Approximate values from a learned model for possibly hypothetical materials.

We ran ML-DFT-r2SCAN on a (001)-oriented surface of ordered Sn<sub>0.5</sub>Ge<sub>0.125</sub>Si<sub>0.375</sub> (I4/mcm, No. 140) and found that its work function is 4.48 eV.
We ran ML-DFT-r2SCAN on Ca<sub>5</sub>SnS<sub>6</sub> (C2/m, No. 12) (at a temperature of 300 K) and found that its k<sub>L</sub> (no isotope scattering) is 4.5 W/(m K).
When the V<sub>2</sub>AlC/O-terminated diamond(110) interface is calculated with ML-r2SCAN with HSE06 band edges (remark: this method failed a lab check), the n-type Schottky barrier is 3.53 eV.
When the Mo<sub>2</sub>B/InAlP<sub>2</sub>(110) interface is calculated with ML-DFT-r2SCAN, the areal energy density of the interface is 1.45 J/m2.
We ran ML-DD-RSH-CAM with spin-orbit coupling on Th3Ta4Cu12Sn9S4 (P-1) and found that its predicted E<sub>g</sub> is 0.22 eV.
When EuMg<sub>2</sub>Ga<sub>2</sub>N<sub>4</sub> (Cm, No. 8) is calculated with ML-DFT-r2SCAN, the high-frequency dielectric constant is 6.61.
When KF2 (I-4) is calculated with ML-DFT-r2SCAN, the high-frequency dielectric constant is 2.23.
We ran ML-DFT-r2SCAN on the FeNi<sub>3</sub>/AlN(0001) interface and found that its areal energy density of the interface is 3.00 J/m2.
We ran ML-DFT-r2SCAN on melt-quenched amorphous Ge<sub>0.74</sub>Ta<sub>0.21</sub>Mg<sub>0.05</sub>O<sub>1.049</sub>N<sub>0.671</sub> (remark: a learned potential made the glass) and found that its predicted E<sub>g</sub> (with band tails) is 2.50 eV.
When amorphous Al0.6Si0.4O1.7 on 4H-SiC is calculated with ML-r2SCAN with hybrid band edges (remark: a learned potential made the glass; this method failed a lab check), the conduction-edge offset (Al<sub>0.6</sub>Si<sub>0.4</sub>O<sub>1.7</sub> relative to 4H-SiC) is 1.69 eV.
We ran an ML model of a dielectric-dependent hybrid+SOC on the junction between KNb<sub>0.5</sub>Ta<sub>0.5</sub>O<sub>3</sub> and KSb<sub>0.75</sub>Ta<sub>0.25</sub>O<sub>3</sub>, pseudomorphic on SrTiO<sub>3</sub>(001) (remark: this method failed a lab check) and found that its conduction band offset E<sub>c</sub>(KTa<sub>0.25</sub>Sb<sub>0.75</sub>O<sub>3</sub>) − E<sub>c</sub>(KTa<sub>0.5</sub>Nb<sub>0.5</sub>O<sub>3</sub>) is -0.23 eV.
When the junction between Ga<sub>0.75</sub>In<sub>0.25</sub>As and Al<sub>0.25</sub>Ga<sub>0.75</sub>As<sub>0.5</sub>Sb<sub>0.5</sub>, pseudomorphic on Al<sub>0.9375</sub>Ga<sub>0.0625</sub>Sb(001) is calculated with ML-HSE06+SOC (remark: this method failed a lab check), the valence band offset E<sub>v</sub>(In<sub>0.25</sub>Ga<sub>0.75</sub>As) − E<sub>v</sub>(Al<sub>0.25</sub>Ga<sub>0.75</sub>As<sub>0.5</sub>Sb<sub>0.5</sub>) is -0.06 eV.